Estimated by a model fitted to DFT

1. ZnGeO3(0001) [R-3] deposited on CsS(010) [Immm]: ML-estimated r²SCAN+rVV10 work of separation 0.8 J/m²
2. ScSe(100) [Fm-3m] deposited on MnIr(112) [P4/mmm]: ML-estimated r²SCAN+rVV10 work of separation 2.5 J/m²
3. ScS(100) [Fm-3m] deposited on NdSb(100) [Fm-3m]: ML-estimated r²SCAN+rVV10 work of separation 0.6 J/m²
4. Mg(0001)/LaScO3(100) (orthorhombic perovskite structure): ML-estimated r²SCAN+rVV10 (remark: this method failed a lab check: a work of adhesion's change between two substrates) work of separation 1 J/m²
5. NbSe3(001) [P21/m] deposited on Cs2PbCl6(100) [Fm-3m]: ML-estimated r²SCAN+rVV10 (remark: this method failed a lab check: work of separation) work of separation 0.2 J/m²
6. CsH(100) [Fm-3m] deposited on Cs2GeF6(111) [Fm-3m]: ML-estimated r²SCAN+rVV10 work of separation 0.2 J/m²
7. Pm-3m Ti3AlN(100) on P42/mnm SnO2(100): ML-estimated r²SCAN+rVV10 (remark: this method failed a lab check: work of separation) work of separation 3.6 J/m²
8. Nb3B2(100) [P4/mbm] deposited on NaI(110) [Fm-3m]: ML-estimated r²SCAN+rVV10 (remark: this method failed a lab check: work of separation) work of separation 1.1 J/m²
9. P6/mmm NbB2(10-11) on P42/mnm V8N(100): ML-estimated r²SCAN+rVV10 work of separation 5.7 J/m²
10. Fm-3m VN(100) on P6/mmm NbB2(10-11): ML-estimated r²SCAN+rVV10 work of separation 1.9 J/m²
11. Pd2Si(0001) [P-62m] deposited on IrSi(101) [Pnma]: ML-estimated r²SCAN+rVV10 work of separation 3.1 J/m²
12. Ba2ZrO4(001) [I4/mmm] deposited on BiInO3(110) [Pna21]: ML-estimated r²SCAN+rVV10 work of separation 1 J/m²
13. ZnSe(100) [F-43m] deposited on SrZrO3(010) [Pnma]: ML-estimated r²SCAN+rVV10 work of separation 1.2 J/m²
14. Pnnm PtGe2(110) on P42/nmc ZrO2(100): ML-estimated r²SCAN+rVV10 (remark: this method failed a lab check: work of separation) work of separation 0.8 J/m²
15. P-3m1 SrMg2N2(10-11) on P42/nmc ZrO2(100): ML-estimated r²SCAN+rVV10 work of separation 1.8 J/m²
16. Re(0001)/BeAl2O4(100) (olivine structure): ML-estimated r²SCAN+rVV10 (remark: this method failed a lab check: a work of adhesion's change between two substrates) work of separation 1.6 J/m²
17. Ta(110) [Im-3m] deposited on OsAl2(001) [I4/mmm]: ML-estimated r²SCAN+rVV10 (remark: this method failed a lab check: work of separation) work of separation 3.8 J/m²
18. LaBi(100) [Fm-3m] deposited on ZrC(100) [Fm-3m]: ML-estimated r²SCAN+rVV10 work of separation 1.5 J/m²
19. Fe3Al2Si4(010) [Cmcm] deposited on DyH2(110) [Fm-3m]: ML-estimated r²SCAN+rVV10 work of separation 2.3 J/m²
20. P63/mmc Mo2GaC(0001) on P4/nmm LaOBr(001): ML-estimated r²SCAN+rVV10 (remark: this method failed a lab check: work of separation) work of separation 0.8 J/m²
21. NbB2(10-11) [P6/mmm] deposited on NiAs(10-11) [P63/mmc]: ML-estimated r²SCAN+rVV10 work of separation 2.5 J/m²
22. Hf2Te(001) [C2/m] deposited on TiO(001) [C2/m]: ML-estimated r²SCAN+rVV10 work of separation 1.7 J/m²
23. HfRu(111) [Pm-3m] deposited on CuGaS2(103) [I-42d]: ML-estimated r²SCAN+rVV10 (remark: this method failed a lab check: work of separation) work of separation 3 J/m²
24. Ag(110) [Fm-3m] deposited on Ir3Si(110) [I4/mcm]: ML-estimated r²SCAN+rVV10 work of separation 3 J/m²
25. Pm-3m ErMg(110) on I4/mmm NbGa3(001): ML-estimated r²SCAN+rVV10 work of separation 2.9 J/m²
26. ErSb(100) [Fm-3m] deposited on NdGa2(10-12) [P6/mmm]: ML-estimated r²SCAN+rVV10 work of separation 1.7 J/m²
27. Ru(0001)/V-terminated V2AlC(0001) (211 MAX structure): ML-estimated r²SCAN+rVV10 (remark: this method has passed no lab check, and failed one on pairs that react) work of separation 6 J/m²
28. CoGa(110) [Pm-3m] deposited on Rb2S(111) [Fm-3m]: ML-estimated r²SCAN+rVV10 (remark: this method failed a lab check: work of separation) work of separation 0.4 J/m²
29. SnTe(110) [Fm-3m] deposited on SnSe(100) [Pnma]: ML-estimated r²SCAN+rVV10 work of separation 0.4 J/m²
30. BaSrTi2O6(110) [I4mm] [perovskite (100)] deposited on Cu3TaSe4(100) [P-43m]: ML-estimated r²SCAN+rVV10 work of separation 1 J/m²
31. Cu(100) [Fm-3m] deposited on CoPt(100) [P4/mmm]: ML-estimated r²SCAN+rVV10 work of separation 3.5 J/m²
32. NiS(10-11) [R3m] deposited on MgV2O6(001) [C2/m]: ML-estimated r²SCAN+rVV10 (remark: this method failed a lab check: work of separation) work of separation 0.6 J/m²